Surrogate-model predictions

ML-predicted r2SCAN+rVV10 gives Pm-3m FeNi3(111) on C2/m BiSe2(100) (remark: this method failed a lab check: work of separation) a work of separation of 2.35 J m⁻².

ML-predicted r2SCAN+rVV10 gives Pm-3m YB6(111) on Pm-3m ScPd3(111) a work of separation of 3.77 J m⁻².

ML-predicted r2SCAN+rVV10 predicts that I4/m Nb4N5(100) on Cmc21 Cs2Se3(110) (remark: this method failed a lab check: work of separation) has a work of separation of 1.1 J m⁻².

ML-predicted r2SCAN+rVV10 gives Ti3InN(100) [Pm-3m] deposited on ScAl3(111) [Pm-3m] a work of separation of 2.71 J m⁻².

ML-predicted r2SCAN+rVV10 predicts that Ti2N(111) [P4_2/mnm] deposited on Ag2SiO3(001) [P2_12_12_1] (remark: this method failed a lab check: work of separation) has a work of separation of 3.44 J m⁻².

ML-predicted r2SCAN+rVV10 predicts that TbAs(100) [Fm-3m] deposited on Ge(110) [Fd-3m] (remark: this method failed a lab check: work of separation) has a work of separation of 1.08 J m⁻².

ML-predicted r2SCAN+rVV10 gives Pm-3m PrMg(100) on P63/mmc TiSe(10-10) a work of separation of 1.71 J m⁻².

ML-predicted r2SCAN+rVV10 gives Nb(110) on Y2SiO5(−111) (X2 oxyorthosilicate structure) (remark: this method failed a lab check: a work of adhesion's change between two substrates) a work of separation of 1.5 J m⁻².

ML-predicted r2SCAN+rVV10 predicts that RbAlF4(100) [P4/mbm] deposited on InI(001) [Cmcm] has a work of separation of 0.35 J m⁻².

ML-predicted r2SCAN+rVV10 predicts that Ca(100) [Fm-3m] deposited on GaP(100) [F-43m] (remark: this method failed a lab check: work of separation) has a work of separation of 3.45 J m⁻².

ML-predicted r2SCAN+rVV10 predicts that Na2S5(110) [Pnma] deposited on CaZrO3(010) [Pnma] has a work of separation of 0.66 J m⁻².

ML-predicted r2SCAN+rVV10 predicts that LaCuOS(101) [P4/nmm] deposited on GeSe(100) [Pnma] has a work of separation of 0.71 J m⁻².

ML-predicted r2SCAN+rVV10 gives ZnIn2Se4(100) [I-4] deposited on LaSF(001) [P4/nmm] a work of separation of 0.29 J m⁻².

ML-predicted r2SCAN+rVV10 gives Ga(010) bonded to ZrC(110) (remark: this method has passed no lab check, and failed one on pairs that react) a work of separation of 3.39 J m⁻².

ML-predicted r2SCAN+rVV10 gives SnS2(0001) [P-3m1] deposited on Pr2O2Se(0001) [P-3m1] a work of separation of 0.47 J m⁻².

ML-predicted r2SCAN+rVV10 predicts that Ta3AlC2(0001) [P6_3/mmc] deposited on Fe4N(111) [Pm-3m] has a work of separation of 5.27 J m⁻².

ML-predicted r2SCAN+rVV10 predicts that Zr2InN(0001) [P6_3/mmc] deposited on Na2O(111) [Fm-3m] (remark: this method failed a lab check: work of separation) has a work of separation of 0.58 J m⁻².

ML-predicted r2SCAN+rVV10 gives In(101) [I4/mmm] deposited on BaHI(001) [P4/nmm] (remark: this method failed a lab check: work of separation) a work of separation of 0.25 J m⁻².

ML-predicted r2SCAN+rVV10 predicts that Tl(0001) bonded to CoSi(110) (remark: this method has passed no lab check, and failed one on pairs that react) has a work of separation of 1.31 J m⁻².

ML-predicted r2SCAN+rVV10 predicts that I4/mmm WSi2(110) on Fm-3m RbF(100) (remark: this method failed a lab check: work of separation) has a work of separation of 0.75 J m⁻².

ML-predicted r2SCAN+rVV10 gives PaAs(100) [Fm-3m] deposited on NbB2(0001) [P6/mmm] a work of separation of 3.4 J m⁻².

ML-predicted r2SCAN+rVV10 predicts that K2Pt(110) [Fm-3m] deposited on MgSiN2(010) [Pna2_1] has a work of separation of 0.78 J m⁻².

ML-predicted r2SCAN+rVV10 gives FeNi(101) [P4/mmm] deposited on TbVO4(110) [I4_1/amd] (remark: this method failed a lab check: work of separation) a work of separation of 1.57 J m⁻².

ML-predicted r2SCAN+rVV10 gives ZnS(111)A [F-43m] deposited on Ge2Sb2Te5(0001) [P-3m1] a work of separation of 0.26 J m⁻².

ML-predicted r2SCAN+rVV10 gives PaAs(100) [Fm-3m] deposited on RuO2(100) [P4_2/mnm] a work of separation of 4.3 J m⁻².

ML-predicted r2SCAN+rVV10 gives In2Ge2O7(010) [C2/m] deposited on BN(0001) [P6_3/mmc] a work of separation of 0.43 J m⁻².

ML-predicted r2SCAN+rVV10 gives In(110) [I4/mmm] deposited on MoO2(101) [P4_2/mnm] a work of separation of 1.25 J m⁻².

ML-predicted r2SCAN+rVV10 gives HfC(100) [Fm-3m] deposited on MoSi2(101) [I4/mmm] a work of separation of 2.53 J m⁻².

ML-predicted r2SCAN+rVV10 predicts that Au(001) bonded to GaN(10−10) (remark: this method failed its lab check) has a work of separation of 1.61 J m⁻².

ML-predicted r2SCAN+rVV10 predicts that Fm-3m Ir(110) on Pbcn W2C(101) has a work of separation of 5.94 J m⁻².

ML-predicted r2SCAN+rVV10 predicts that P63/mmc Pt2Si3(0001) on P21/c Ag2SiS3(10-1) (remark: this method failed a lab check: work of separation) has a work of separation of 0.97 J m⁻².

ML-predicted r2SCAN+rVV10 gives HfSiO4(100) [I4_1/amd] deposited on TiS2(0001) [P-3m1] a work of separation of 0.33 J m⁻².